These calculated values have been blurred a little, so none is exact.

Approximate r2SCAN+rVV10 with HSE06 band edges predicts the n-SBH for Re(0001) in contact with CaF₂(111) (fluorite structure) to be about 3.69 eV.
When a Nb₃In contact on H-terminated diamond(100) (remark: this method failed its lab check) is treated with approximate r2SCAN with HSE06 band edges, the n-SBH is 4.45 eV.
With the approximate r2SCAN with HSE06 band edges functional, the n-SBH for an YZn₁₂ contact on 4H-SiC(0001̄) (remark: this method failed its lab check) works out to 2.68 eV.
[approximate r2SCAN with HSE06 band edges] The n-SBH for a LaSi₂ contact on CdTe(001) (remark: this method failed a lab check: a barrier's change between two contacts on one III–V crystal; this method failed a lab check: a barrier's change between two nitrides or other such compounds on Si or Ge) is about 0.23 eV.
Our approximate r2SCAN+rVV10 with HSE06 band edges estimate of the n-SBH for the CoSi₂(111)/single-layer BiOBr junction (remark: this method failed a lab check: a barrier's change between two contacts, against spectra) is about -0.3 eV.
Evaluating the n-SBH for monolayer MoTe2 on TiC(100) (remark: this method failed a lab check: a barrier's change between two contacts, against spectra) with approximate r2SCAN+rVV10 with HSE06 band edges gives about 0.27 eV.
For a Hf₅Si₃ contact on Ge(111), we find the approximate r2SCAN with HSE06 band edges n-SBH to be about 0.68 eV.
What does approximate r2SCAN with HSE06 band edges give for the n-SBH of a V₃Si contact on AlGaN₂(0001̄) (remark: this method failed its lab check)? 1.20 eV.
Applied to cubic ScB₁₂(110) on a cubic Rb₂SnCl₆(110) substrate (remark: this method failed a lab check: a barrier's change between two metals on one substrate), approximate r2SCAN+rVV10 with HSE06 band edges gives the n-SBH as 0.7 eV.
At the approximate r2SCAN with HSE06 band edges level, the n-SBH for NbRh3 on 3C-SiC(110) (remark: this method failed its lab check) is about 1.12 eV.
Applied to a W₅Si₃ contact on diamond(110) (remark: this method failed its lab check), approximate r2SCAN with HSE06 band edges gives the n-SBH as 4.57 eV.
Using approximate r2SCAN with HSE06 band edges, we find that the n-SBH for a ZrPd₃ contact on diamond(100) (remark: this method failed its lab check) is 4.9 eV.
